Machine-learning estimates, not calculations

* Ta$_5$Si$_3$ (110) grown on CoAl (111): ML-r2SCAN+rVV10 W$_{sep}$ 5.11 J m-2
* I-42m V3S(110) on Im-3m Li(110): ML-r2SCAN+rVV10 W$_{sep}$ 1.57 J m-2
* Ta (110) grown on Ta$_4$N$_5$ (001): ML-r2SCAN+rVV10 W$_{sep}$ 3.4 J m-2
* TaNi$_3$ (010) grown on WC (10$\bar{1}$0): ML-r2SCAN+rVV10 W$_{sep}$ 4.88 J m-2
* ZrGe$_2$ (001) grown on Si$_3$Ge (112) [diamond structure (110)]: ML-r2SCAN+rVV10 (remark: this method failed a lab check: work of separation) W$_{sep}$ 1.83 J m-2
* HoTl (110) grown on BeSe (110): ML-r2SCAN+rVV10 (remark: this method failed a lab check: work of separation) W$_{sep}$ 1.22 J m-2
* Ni$_3$Sn$_4$ (001) grown on Cr$_3$C$_2$ (100): ML-r2SCAN+rVV10 W$_{sep}$ 3.42 J m-2
* Mo(110) on SiC(10−10) (4H structure): ML-r2SCAN+rVV10 (remark: this method failed its lab check) W$_{sep}$ 3.85 J m-2
* Ba (110)–Ti-ended CaTiO$_3$ (010) (orthorhombic perovskite type) interface: ML-r2SCAN+rVV10 (remark: this method failed a lab check: a work of adhesion's change between two substrates) W$_{sep}$ 1.59 J m-2
* Fm-3m HoAs(100) on P63/mmc V2GaC(0001): ML-r2SCAN+rVV10 W$_{sep}$ 2.66 J m-2
* Fm-3m K2S(110) on Fm-3m Rb2S(110): ML-r2SCAN+rVV10 W$_{sep}$ 0.65 J m-2
* Cs (111) grown on AlSb (111)A: ML-r2SCAN+rVV10 (remark: this method failed a lab check: work of separation) W$_{sep}$ 0.69 J m-2
* I4/mmm La2BiO2(101) on I4/m CsAgO(110): ML-r2SCAN+rVV10 (remark: this method failed a lab check: work of separation) W$_{sep}$ 0.8 J m-2
* Bi$_4$O$_7$ (010) grown on CdCl$_2$ (0001): ML-r2SCAN+rVV10 W$_{sep}$ 0.23 J m-2
* F-43m ThNiSn(110) on Cmc21 Ag2GeS3(100): ML-r2SCAN+rVV10 W$_{sep}$ 1.96 J m-2
* Fe (110) grown on MgB$_2$ (10$\bar{1}$1): ML-r2SCAN+rVV10 W$_{sep}$ 3.66 J m-2
* HfB$_2$ (10$\bar{1}$1) grown on RuTe$_2$ (111): ML-r2SCAN+rVV10 (remark: this method failed a lab check: work of separation) W$_{sep}$ 1.97 J m-2
* Fm-3m LaTe(100) on Pm-3m SmRh(110): ML-r2SCAN+rVV10 W$_{sep}$ 1.47 J m-2
* P63/mmc RhTe(10-10) on P4mm BaTiO3(100): ML-r2SCAN+rVV10 (remark: this method failed a lab check: work of separation) W$_{sep}$ 0.48 J m-2
* Mo$_2$C (010) grown on YZn (100): ML-r2SCAN+rVV10 W$_{sep}$ 3.71 J m-2
* I4/mmm In(001) on P41212 TeO2(101): ML-r2SCAN+rVV10 (remark: this method failed a lab check: work of separation) W$_{sep}$ 0.66 J m-2
* P63/mcm Hf5Ge3(10-11) on Fddd TiGe2(111): ML-r2SCAN+rVV10 W$_{sep}$ 3.3 J m-2
* ZnTe (110) grown on Ca$_2$Nb$_2$O$_7$ (110): ML-r2SCAN+rVV10 W$_{sep}$ 0.34 J m-2
* Mo$_3$Al$_2$C (100) grown on rhombohedral Ga$_2$O$_3$ (10$\bar{1}$1): ML-r2SCAN+rVV10 (remark: this method failed a lab check: work of separation) W$_{sep}$ 2.53 J m-2
* Nb$_3$Sn (110) grown on cubic C (110): ML-r2SCAN+rVV10 (remark: this method failed a lab check: work of separation) W$_{sep}$ 5.15 J m-2
* I4/mmm TiGa3(101) on Pm-3m Ba3SnO(100): ML-r2SCAN+rVV10 W$_{sep}$ 1.56 J m-2
* Hf (10$\bar{1}$1) grown on Sc$_2$C (0001): ML-r2SCAN+rVV10 W$_{sep}$ 2.84 J m-2
* Mg (0001)–YSi (111) (CrB type) interface: ML-r2SCAN+rVV10 (remark: this method has passed no lab check, and failed one on pairs that react) W$_{sep}$ 1.35 J m-2
* Ta (110) grown on Lu$_2$Si$_2$O$_7$ (010): ML-r2SCAN+rVV10 (remark: this method failed a lab check: work of separation) W$_{sep}$ 1.51 J m-2
* Pb (111) grown on Zr (10$\bar{1}$1): ML-r2SCAN+rVV10 W$_{sep}$ 2.31 J m-2
* Pm-3m CuAu3(111) on R-3m Bi2Te2S(0001): ML-r2SCAN+rVV10 (remark: this method failed a lab check: work of separation) W$_{sep}$ 0.73 J m-2
* P63/mmc Hf(0001) on R-3c Ni3C(10-14): ML-r2SCAN+rVV10 W$_{sep}$ 4.84 J m-2